Throughout this document, values are a machine-learned model's estimates of what the named functional would produce, not calculations or measurements. Some random noise has been added.

For the interface between Tl(0001) and TaSi2(10-11) (C40 structure) containing an amount of Mg equivalent to 1.36 ML (remark: not checked against measurements), the work of separation expected from surrogate r2SCAN is 1.0 J/m2.
For the first-neighbour pair formed by As on the S sublattice and a single Pd interstitial in MoS2 (P63/mmc), the surrogate HSE06 neutral binding energy (referenced to the two isolated neutral defects, positive if pairing is favoured) is about 1.6 eV.
Method: surrogate r2SCAN; property: interfacial dopant segregation energy; structure: the Ti2Ga3/Ge(111) heterointerface hosting substitutional Bi on the Ge site (remark: an idealized interface); value: -1.2 eV.
The surrogate r2SCAN+rVV10 interfacial work of separation (both surfaces relaxed, impurity retained by the one that binds it more strongly) for an overlayer of K(110) on N-ended Ta2N(0001) (ε-Fe2N structure) with Mg at 1.7 atoms per nm² at the buried interface (remark: this method has passed no lab check, and failed one on pairs that react) is 1.1 J/m2.
Next is an interface holding S at an areal density of 4.2 nm^-2 between Bi(0001) and NiGe(011) (MnP structure) (remark: this method has passed no lab check, and failed one on pairs that react), where surrogate r2SCAN+rVV10 puts the relaxed adhesion energy (work per area to split the interface, minimized over which surface keeps the impurity) at 0.82 J/m².
For an interface between Zr and Ge(111) containing As at a site normally held by Ge (remark: an idealized interface), the minimum segregation energy (interface minus semiconductor interior, at the most favourable site) expected from surrogate r2SCAN is -1.5 eV.
For interstitial Sc at an interface site in the Cu/Si(111) stack (remark: an idealized interface), surrogate r2SCAN gives the segregation energy as -0.5 eV.
For the work of separation after relaxation of the AgMg(110)/IrO2(100) (rutile structure) junction incorporating 14.2 H atoms per square nanometre (remark: this method has passed no lab check, and failed one on pairs that react), surrogate r2SCAN+rVV10 yields 2.3 J/m2.
Using surrogate r2SCAN+rVV10, we find that the work of separation (relaxed separated slabs minus the joined interface, per unit area, with the impurity on its preferred side) for the Re(0001)/ZrO2(-111) (baddeleyite structure) interface after the addition of 0.95 ML of B (remark: this method failed a lab check: a work of adhesion's change between two substrates) is about 1.8 J/m².
According to surrogate r2SCAN, the segregation energy per atom (most stable interface position minus a position inside the semiconductor) for the Cr_i defect at the boundary between Si(001) and a film of amorphous Sc0.9Al0.1O1.5 (remark: an idealized interface; a learned potential made the glass) equals 0.0 eV.
Applied to one Sc atom in an interstitial position immediately neighbouring W on the Ce sublattice in CeO2, surrogate HSE06 gives the association energy (energy released on pairing, with all species neutral) as 1.34 eV.
With the surrogate r2SCAN+rVV10 functional, the relaxed interfacial work of separation for Au(001)/VB(111) (CrB structure) with B at a coverage of 2/3 ML between film and substrate (remark: this method has passed no lab check, and failed one on pairs that react) works out to about 2.8 J/m2.
Applied to the Pt interstitial at the interface that Si(110) forms with ErSi (CrB type) (remark: an idealized interface), surrogate r2SCAN gives the solute segregation energy (energy with the dopant at its preferred interface site less that with it in the semiconductor) as about -1.6 eV.
